These calculated values have been blurred a little, so none is exact.

For the binding energy of the complex (v_Si^- + F_i^- -> (v_Si–F_i)^2-, isolated defects minus complex) of a nearest-neighbor F_i–v_Si pair in 4H-CSi (remark: v_Si–F_i can rearrange into a lower defect; v_Si can rearrange into a lower defect), approximate r²SCAN yields 1.6 eV.
The approximate HSE number for the binding energy of the complex (B_Si^- + F_O^+ -> (B_Si–F_O)^0, isolated defects minus complex) of a nearest-neighbor F_O–B_Si pair in α-quartz O2Si (#154) is about 3.50 eV.
For the binding energy of the complex (N_O^3+ + Sc_Hf^- -> (N_O–Sc_Hf)^2+, isolated defects minus complex) for a nearest-neighbor Sc_Hf–N_O pair in ferroelectric orthorhombic HfO2, the approximate r²SCAN value is 1.00 eV.
In the case of a nearest-neighbor Na_i–Sn_Si pair in low quartz (O2Si), the binding energy of the complex (Fermi level at the valence band maximum, isolated defects minus complex) from approximate HSE is 0.0 eV.
What does approximate HSE give for the binding energy of the complex (Fermi level in the middle of the gap, isolated defects minus complex) of Si on Hf's site next to Sr on Hf's site in monoclinic HfO2 (P21/c)? 1.04 eV.
The binding energy of the complex (C_O^- + Ti_Al^+ -> (C_O–Ti_Al)^0, isolated defects minus complex) that approximate r²SCAN assigns to a nearest-neighbor Ti_Al–C_O pair in α-Al2O3 is 1.80 eV.
For a nearest-neighbor v_W–Nb_W pair in tungstenite (S2W) (#194), the approximate HSE binding energy of the complex (Nb_W^- + v_W^- -> (Nb_W–v_W)^2-, isolated defects minus complex) is -0.06 eV.
Turning to B on Si's site next to interstitial H in HfSiO4 (I41/amd), the approximate PBE0 binding energy of the complex (B_Si^- + H_i^+ -> (B_Si–H_i)^0, isolated defects minus complex) amounts to 1.11 eV.
With exchange and correlation described by approximate HSE, the binding energy of the complex (B_Si^- + Ge_Si^2- -> (B_Si–Ge_Si)^3-, isolated defects minus complex) for a nearest-neighbor Ge_Si–B_Si pair in beta-N4Si3 (#176) (remark: some electrons of B_Si–Ge_Si(-3) may be the host's own) is about -0.5 eV.
